Estimates, from a fitted model

Columns: ML-estimated lowest direct gap [eV]; ML-estimated bulk modulus [GPa]; ML-estimated band gap [eV]
HgHCl: 4.85 14.2 4.36
PrSe3Rh: 0.65 91 0.72
Ag2BiBr5: 2.59 20.9 2.27
Li4SOF2: 5.42 47.2 4.71
K1.9Na0.1PtAs2: 0.92 26.1 0.69
Ga2CuO4: 2.56 181 2.66
Al2(CO2)3: 5.69 41.5 5.10
K3Cu2Bi5Te10: 0.59 29.3 0.38